Estimates for ideal, clean interfaces

According to ML-predicted r2SCAN+rVV10, P4/mmm BaNb7O9(001) on Fd-3m MgCu2(100) has a W_sep of 1.77 J/m².
According to ML-predicted r2SCAN+rVV10, Fd-3m SrPd2(110) on P6222 CrSi2(10-10) (remark: this method failed a lab check: work of separation) has a W_sep of 3.16 J/m².
According to ML-predicted r2SCAN+rVV10, cubic lead sulfide (110) covered by perovskite lanthanum lutetium oxide (100) has a W_sep of 1.03 J/m².
According to ML-predicted r2SCAN+rVV10, Pm-3m VTc(110) on Cmcm Zr3AlN(001) has a W_sep of 4.1 J/m².
At the ML-predicted r2SCAN+rVV10 level, tetragonal pentatungsten trisilicide (110) covered by rhombohedral LiPb(11-20) shows a W_sep of 2.07 J/m².
At the ML-predicted r2SCAN+rVV10 level, monoclinic molybdenum dioxide (010) covered by hexagonal cobalt(10-10) shows a W_sep of 1.97 J/m².
At the ML-predicted r2SCAN+rVV10 level, orthorhombic Cu2SnTe3(101) covered by tetragonal CoPt(100) shows a W_sep of 2.61 J/m².
At the ML-predicted r2SCAN+rVV10 level, cubic ceria(111) covered by orthorhombic phosphorus(010) shows a W_sep of 0.64 J/m².
According to ML-predicted r2SCAN+rVV10, β′-TaRu(110) covered by cubic TmAu(110) has a W_sep of 3.39 J/m².
According to ML-predicted r2SCAN+rVV10, cubic AuZn(110) covered by hexagonal niobium diselenide (0001) has a W_sep of 0.93 J/m².
According to ML-predicted r2SCAN+rVV10, I4/mmm TaNi2(001) on Pm-3n Mo3Si(100) has a W_sep of 4.91 J/m².
At the ML-predicted r2SCAN+rVV10 level, cubic V3Ge(110) covered by trigonal Co2AlSi2(11-20) shows a W_sep of 4.47 J/m².
According to ML-predicted r2SCAN+rVV10, tetragonal Hf3Ge2(111) covered by tetragonal yttrium disilicide (101) has a W_sep of 3.24 J/m².
According to ML-predicted r2SCAN+rVV10, cubic scandium monoselenide (100) covered by cubic Laves phase PrPt2(100) has a W_sep of 2 J/m².
At the ML-predicted r2SCAN+rVV10 level, Pm-3m ScPd3(110) on Cmce CoGe2(110) shows a W_sep of 3.23 J/m².
At the ML-predicted r2SCAN+rVV10 level, rhombohedral silver indium oxide (01-12) covered by orthorhombic magnesium silicon nitride (100) shows a W_sep of 1.74 J/m².
According to ML-predicted r2SCAN+rVV10, cubic titanium carbide (100) covered by cubic LaPd3(100) has a W_sep of 3.05 J/m².
At the ML-predicted r2SCAN+rVV10 level, tetragonal barium peroxide (110) covered by 4H-CdBr2(0001) shows a W_sep of 0.31 J/m².
At the ML-predicted r2SCAN+rVV10 level, cubic TiPtSn(110) covered by monoclinic barium bismuthate (10-1) shows a W_sep of 3.08 J/m².
At the ML-predicted r2SCAN+rVV10 level, tetragonal zinc tin phosphide (100) covered by tetragonal barium titanate (100) shows a W_sep of 0.63 J/m².
At the ML-predicted r2SCAN+rVV10 level, P4/mmm FePt(001) on C2/m TaSb2(20-1) shows a W_sep of 3.13 J/m².
At the ML-predicted r2SCAN+rVV10 level, tetragonal cadmium silicon arsenide (110) covered by rhombohedral cadmium chloride (0001) shows a W_sep of 0.18 J/m².
According to ML-predicted r2SCAN+rVV10, P6322 Ni3N(10-11) on Fd-3m LaMg2(110) has a W_sep of 3.57 J/m².
At the ML-predicted r2SCAN+rVV10 level, monoclinic CuAl(11-2) covered by rhombohedral HgIn(01-12) shows a W_sep of 1.77 J/m².
According to ML-predicted r2SCAN+rVV10, cubic Mo3Ge(100) covered by α-Pt2Si(101) has a W_sep of 3.69 J/m².
According to ML-predicted r2SCAN+rVV10, the interface between sodium(110) and SrO-terminated strontium titanate (001) (cubic perovskite type) (remark: this method failed a lab check: a work of adhesion's change between two substrates) has a W_sep of 0.41 J/m².
At the ML-predicted r2SCAN+rVV10 level, trigonal magnesium chloride (0001) covered by rhombohedral HgIn(11-20) (remark: this method failed a lab check: work of separation) shows a W_sep of 0.2 J/m².
At the ML-predicted r2SCAN+rVV10 level, fcc rhodium(100) covered by hexagonal Zr5Ge3(0001) shows a W_sep of 4.48 J/m².
According to ML-predicted r2SCAN+rVV10, orthorhombic cobalt sulfarsenide (100) covered by cubic magnesium aluminate (100) has a W_sep of 1.54 J/m².
At the ML-predicted r2SCAN+rVV10 level, cubic erbium antimonide (100) covered by tetragonal titanium trialuminide (001) shows a W_sep of 1.88 J/m².
According to ML-predicted r2SCAN+rVV10, R-3m MoB2(10-14) on P6/mmm YSi2(10-10) has a W_sep of 2.39 J/m².
At the ML-predicted r2SCAN+rVV10 level, Pnma ZrGe(010) on P63/mmc Ta3AlC2(0001) shows a W_sep of 3.75 J/m².